Surrogate-model predictions

Crystal & Theory & Remark & Result \\
\hline
Pbam Ti9Se2(010) on Cmcm ZrGe2(010) & ML-r2SCAN+rVV10 & - & work of separation per unit area 2.36 J/m² \\
Pt2Si3(0001)/rhombohedral InSe(0001) & ML-r2SCAN+rVV10 & this method failed a lab check: work of separation & work of separation per unit area 0.75 J/m² \\
HgCdTe2(001) [zincblende (100)]/CaO(100) & ML-r2SCAN+rVV10 & - & work of separation per unit area 0.44 J/m² \\
Mg(0001) on TiO2(101) (anatase structure) & ML-r2SCAN+rVV10 & this method failed a lab check: a work of adhesion's change between two substrates & interface separation energy 1.15 J/m² \\